Calculated results with some random noise added

formula	symmetry	case	method	remark	result
wurtzite ZnO	-	first-neighbour pair formed by Cu at a site normally held by Zn and Na occupying one Zn site	approximate HSE06	a level of Na_Zn may be missing	binding energy at E_F = the conduction band's bottom -0.08 eV
rhombohedral LaAlO3	-	complex of hafnium on the aluminum site and a missing aluminum atom	approximate HSE06	the host may rearrange around Hf_Al–v_Al(+1)	ε(+1/-2) referenced to the valence band edge 1.17 eV
bixbyite Sc2O3	-	nearest-neighbour pair of a single O vacancy and a single O vacancy	approximate HSE06	-	energy lowering upon pairing, v_O(-1) + v_O(0) → v_O–v_O(-1) 0.09 eV
hexagonal La2O3	-	Sr at a La site	approximate HSE06	the host may rearrange around Sr_La(+1)	energy of the +1/0 transition above the valence band top 0.16 eV
4H-SiC	-	Zn interstitial with charge 0	approximate HSE06	-	long-range migration barrier (within the (0 0 1) plane) 1.01 eV
TaN	-	Sn substituting Ta and migrating via a Ta vacancy, WC-type	approximate r2SCAN	-	migration barrier (at least along [0 0 1]) 4.5 eV
Hf0.5Zr0.5O2 in hafnia's polar orthorhombic form, with Hf and Zr in alternate (001) planes	-	Mg on Hf's site next to Ti on Hf's site	approximate HSE06	the host may rearrange around Mg_Hf–Ti_Hf(+2); the host may rearrange around Mg_Hf(+1); a lower state of Mg_Hf(+1) may be missing	binding energy associated with Mg_Hf(+1) + Ti_Hf(+1) → Mg_Hf–Ti_Hf(+2) 0.47 eV
wurtzite AlN	-	complex of Hf at an Al site and substitutional Zr on the Al sublattice	approximate HSE06	-	+2/+1 level, VBM-referenced 3.72 eV
zircon (ZrSiO4)	-	N_O-V_O pair	approximate HSE06	N_O–v_O(+1) has rearranged away from the named sites	binding energy (positive if they attract) (N_O(-1) + v_O(+2) → N_O–v_O(+1)) 1.35 eV
alpha-quartz SiO2	P3221	single H interstitial directly beside a vacant Si site	approximate HSE06	v_Si–H_i(-3) may not be converged	transition level below conduction band (-2/-3) 2.91 eV
InGaZnO4	P2/m	1NN complex of a single N atom replacing O with the O vacancy, an ordered alloy	approximate HSE06	N_O–v_O(+6) may not be converged; the host may rearrange around N_O–v_O(+4); N_O–v_O(+4) may not be converged	+6/+4 charge-state transition energy above the VBM 0.34 eV
diamond cubic Si	Fd-3m	Bi_Si-Pt_Si pair	approximate HSE06	Bi_Si–Pt_Si(-1) has rearranged away from the named sites	transition level above valence band (0/-1) 1.14 eV
m-ZrO2	-	Ti on Zr's site next to a vacancy of Zr	approximate HSE06	the host may rearrange around Ti_Zr–v_Zr(0); the host may rearrange around Ti_Zr–v_Zr(-2); Ti_Zr–v_Zr can rearrange into a lower defect	thermodynamic 0/-2 level above the valence band 1.96 eV
baddeleyite-type HfO2	-	1NN complex of C on the O sublattice with N substituting for O	approximate HSE06	a level of C_O–N_O may be missing	transition level above valence band (+1/-3) 3.87 eV
Ge-I	-	complex of substitutional bismuth on the germanium sublattice and substitutional indium on the germanium sublattice	approximate HSE06	-	equilibrium binding energy at mid-gap 0.73 eV
Ga2O3	C2/m	migration of interstitial Ag, β-phase, charge +1	approximate r2SCAN	-	migration barrier (along [0 1 0]) 0.46 eV